Approximate values from a learned model for known or invented materials.

Formula; Space group; Case; Theory; Remark; Result
IrSc3Se3; Pm-3m; neutral Se-site vacancy, Se-rich; ML-r²SCAN; -; defect formation energy 3.65 eV
SiGe (34.375% Ge)/SiGe (43.75% Ge) heterostructure grown on Si0.75Ge0.25(001); -; -; ML-HSE06 with spin–orbit coupling; this method failed a lab check; barrier height for holes going from Si0.65625Ge0.34375 to Si0.5625Ge0.4375 -0.09 eV
V6SiBi(100); Pm-3; -; ML-r²SCAN; -; E_ads(H) from r2SCAN -1.11 eV
Al(100)/Ca4P2O(001) interface, lattice match 2; -; -; ML-r²SCAN+rVV10 with HSE06 band edges; this method failed a lab check; Ec − EF at the interface 0.57 eV
Zr2GeC(110); F-43m; -; ML-RPBE; -; DFT (RPBE) adsorption energy for H* -0.63 eV
Ba3Si21Au19; Cmmm; -; ML-r²SCAN; -; orientation-averaged linear expansion coefficient α(300 K) 9.7 ppm/K
MgSSe (12.5% Se)/AlGaAs (6.25% Al) heterostructure grown on GaP(001); -; -; ML-HSE06 with spin–orbit coupling; this method failed a lab check; barrier height for holes going from MgS0.875Se0.125 to Al0.0625Ga0.9375As -2.35 eV
amorphous Ti77Fe16B7 at 1.908 g/cm³; -; -; ML-r²SCAN+rVV10; a learned potential made the glass; formation energy 0.09 eV/atom
LaNi4Zn; Cmmm; neutral Ni vacancy, Ni-rich; ML-r²SCAN; -; defect formation energy 0.95 eV
Si2InAs; P21/c; -; ML-r²SCAN; -; shear elastic modulus 37.6 GPa
V2AsSe(010); P21/m; -; ML-RPBE; -; DFT (RPBE) adsorption energy for H* -0.13 eV
SnBaSeS; P63mc; -; ML-r²SCAN; -; optical dielectric constant calculated with r2SCAN 7.63